a-SiO2-Al2O3-TiO2-BaO (molar ratio 61.8:12.4:15.7:10.1) was studied in ML-r2SCAN+rVV10 (remark: a learned potential made the glass), where its density equals 2.87 g/cm³.